According to ML-r2SCAN+rVV10 with HSE06 band edges, Ga2O3(0001) (corundum type) with a Nb(110) overlayer has an n-type Schottky barrier of 0.69 eV.
According to ML-r2SCAN+rVV10 with HSE06 band edges, Ni(001) on Li2O(110) (antifluorite structure) has an n-type Schottky barrier of 3.47 eV.
At the ML-r2SCAN+rVV10 with HSE06 band edges level, wurtzite-structured ZnO(11−20) with an Ir(111) overlayer shows an n-type Schottky barrier of 0.43 eV.
According to ML-r2SCAN+rVV10 with HSE06 band edges, Ir(001) on Nb2O5(111) (B-type pentoxide structure) has an n-type Schottky barrier of 0.90 eV.
At the ML-r2SCAN+rVV10 with HSE06 band edges level, fluorite-structured PbF2(111) with a Ru(0001) overlayer shows an n-type Schottky barrier of 2.38 eV.
At the ML-r2SCAN+rVV10 with HSE06 band edges level, Ni(111) on CuAlO2(01−12) (delafossite structure) shows an n-type Schottky barrier of 1.84 eV.
At the ML-r2SCAN+rVV10 with HSE06 band edges level, Cr(110) on La2O3(0001) (A-type sesquioxide structure) shows an n-type Schottky barrier of 1.09 eV.
At the ML-r2SCAN+rVV10 with HSE06 band edges level, Pd(001) on CaO(001) (rock salt structure) shows an n-type Schottky barrier of 3.09 eV.
At the ML-r2SCAN+rVV10 with HSE06 band edges level, BaO-terminated cubic perovskite-structured BaZrO3(001) with a RuAl(110) overlayer shows an n-type Schottky barrier of 1.66 eV.
According to ML-r2SCAN+rVV10 with HSE06 band edges, ilmenite-structured ZnTiO3(0001) with a Ni(001) overlayer has an n-type Schottky barrier of 1.80 eV.
At the ML-r2SCAN+rVV10 with HSE06 band edges level, bixbyite-structured Y2O3(110) with a Pb(001) overlayer shows an n-type Schottky barrier of 2.40 eV.
At the ML-r2SCAN+rVV10 with HSE06 band edges level, TiN(001) on CeO2(111) (fluorite structure) shows an n-type Schottky barrier of 0.72 eV.